Surrogate-model predictions

ML-estimated HSE06 hybrid DFT predicts that Hf substituting for In adjacent to Si substituting for O in cubic In2O3 (remark: shallow levels aren't counted) has an E(5+/3+) - E_VBM of 1.55 eV. ML-estimated HSE06 hybrid DFT gives Sr on Hf's site next to interstitial O in HfZrO4 (space group Pc) (an ordered alloy) (remark: shallow levels aren't counted) an E(0/2-) - E_VBM of 1.61 eV. surrogate HSE06 hybrid DFT gives Zr substituting for Ga adjacent to the F interstitial in β-Ga2O3 (remark: shallow levels aren't counted) an E(+/0) - E_VBM of 0.83 eV. surrogate HSE06 hybrid DFT gives N substituting for S adjacent to the F interstitial in molybdenite (MoS2) (space group P6_3/mmc) (remark: shallow levels aren't counted) an E(-/2-) - E_VBM of 0.71 eV. surrogate HSE06 hybrid DFT gives P substituting for O adjacent to the N interstitial in monoclinic HfO2 (remark: shallow levels aren't counted) an E(6+/4+) - E_VBM of 1.26 eV. surrogate HSE06 hybrid DFT gives In substituting for B adjacent to Si substituting for B in c-BN (remark: shallow levels aren't counted) an E(+/-) - E_VBM of 5.26 eV. ML-HSE06 hybrid DFT predicts that Cl substituting for O adjacent to I substituting for O in rock-salt MgO (remark: shallow levels aren't counted) has an E(4+/3+) - E_VBM of 0.01 eV. ML-predicted HSE06 hybrid DFT predicts that Ti substituting for Zn adjacent to the Na interstitial in zincite (ZnO) (remark: shallow levels aren't counted) has an E(2+/+) - E_VBM of 2.32 eV. ML-estimated HSE06 hybrid DFT gives Fe substituting for Ga adjacent to Si substituting for Ga in zinc-blende GaAs (remark: shallow levels aren't counted) an E(+/0) - E_VBM of 0.19 eV. ML-estimated HSE06 hybrid DFT predicts that As substituting for Te adjacent to the Cl interstitial in zinc-blende CdTe (remark: shallow levels aren't counted) has an E(0/2-) - E_VBM of 1 eV. surrogate HSE06 hybrid DFT predicts that F on C's site next to S on C's site in 4H-SiC (space group P63mc) (remark: shallow levels aren't counted) has an E(+/0) - E_VBM of 2.76 eV. ML-predicted HSE06 hybrid DFT predicts that In substituting for Zr adjacent to Sn substituting for Zr in zircon (ZrSiO4) (remark: shallow levels aren't counted) has an E(-/3-) - E_VBM of 5.28 eV. surrogate HSE06 hybrid DFT predicts that Ag on a lattice site adjacent to Au on a lattice site in diamond cubic Si (space group Fd-3m) (remark: shallow levels aren't counted) has an E(+/0) - E_VBM of 0.09 eV. surrogate HSE06 hybrid DFT gives Li substituting for Si adjacent to the Li interstitial in β-Si3N4 (remark: shallow levels aren't counted) an E(0/-) - E_VBM of 1.24 eV. ML-HSE06 hybrid DFT gives C substituting for O adjacent to Fe substituting for Si in α-quartz SiO2 (space group P3_221) (remark: shallow levels aren't counted) an E(2+/+) - E_VBM of 1.12 eV. ML-estimated HSE06 hybrid DFT gives Mn on Al's site next to Ti on Al's site in wurtzite AlN (space group P63mc) (remark: shallow levels aren't counted) an E(0/-) - E_VBM of 4.03 eV.